Rough figures, taken from calculations and perturbed at random.

For the CBM of the top layer relative to the bottom layer for the MoTeSe/GaS vdW heterojunction, the approximate r²SCAN+rVV10 with HSE06 band edges value is about -0.9 eV.
With exchange and correlation described by approximate r²SCAN+rVV10 with HSE06 band edges, the CBM of the top layer relative to the bottom layer for the CaI2/Bi2Se3 vdW heterojunction is about 2.94 eV.
Question: For LaOBr on ZrSe3, what is the CBM of the top layer relative to the bottom layer in approximate r²SCAN+rVV10 with HSE06 band edges? Answer: about 2.2 eV.
The approximate r²SCAN+rVV10 with HSE06 band edges CBM of the top layer relative to the bottom layer for the Bi2Se3/phosphorene vdW heterojunction (remark: unreliable, as it has next to no gap) is -1.61 eV.
Turning to the MoSe2/BiTeBr vdW heterojunction, the approximate r²SCAN+rVV10 with HSE06 band edges CBM of the top layer relative to the bottom layer amounts to 1.9 eV.
System: Sb2Te3 on BiOI; functional: approximate r²SCAN+rVV10 with HSE06 band edges; CBM of the top layer relative to the bottom layer: about 0.43 eV.
Here the CBM of the top layer relative to the bottom layer for the HfS2/MoSSe vdW heterojunction is given by approximate r²SCAN+rVV10 with HSE06 band edges as -0.70 eV.
For the CBM of the top layer relative to the bottom layer for the WSi2N4/W0.25Mo0.75Te2 vdW heterojunction, the approximate r²SCAN+rVV10 with HSE06 band edges value is 0.83 eV.
Density functional theory with approximate r²SCAN+rVV10 with HSE06 band edges puts the CBM of the top layer relative to the bottom layer for BiOCl on HfNCl at -0.82 eV.
With the approximate r²SCAN+rVV10 with HSE06 band edges functional, the CBM of the top layer relative to the bottom layer for the Ca(OH)2/HfSeS vdW heterojunction works out to 3.64 eV.
If you need the CBM of the top layer relative to the bottom layer for SnS2 on BiTeI, approximate r²SCAN+rVV10 with HSE06 band edges gives 0.05 eV.
For the BiOCl/MoSTe vdW heterojunction (remark: unreliable, as it has next to no gap), the CBM of the top layer relative to the bottom layer expected from approximate r²SCAN+rVV10 with HSE06 band edges is about -1.33 eV.
